{"compound": "ErK5B3P2S13", "space_group": "P4mm", "method": "ML-r2SCAN+rVV10", "electron effective mass m* [m₀]": 1.87}
{"compound": "ZnMgTe2", "space_group": "Pmn21", "method": "ML-r2SCAN+rVV10", "electron effective mass m* [m₀]": 0.186}
{"compound": "V8Br15", "space_group": "P1", "method": "ML-r2SCAN+U", "electron effective mass m* [m₀]": 19.3}
{"compound": "Ca12H8N6O2S2", "space_group": "P-1", "method": "ML-r2SCAN+rVV10", "electron effective mass m* [m₀]": 1.60}
{"compound": "Zn2Co3O8", "space_group": "P-1", "method": "ML-r2SCAN+U", "electron effective mass m* [m₀]": 8.1}
{"compound": "C15H13N5O", "space_group": "P-1", "method": "ML-r2SCAN+rVV10", "electron effective mass m* [m₀]": 6.6}
{"compound": "(Cl5)(AsF6)", "space_group": "C2/c", "method": "ML-r2SCAN+rVV10", "electron effective mass m* [m₀]": 7.6}
{"compound": "La2Te3", "space_group": "R-3m", "method": "ML-HSE06 with spin-orbit coupling where it matters, over all directions", "electron effective mass m* [m₀]": 0.63}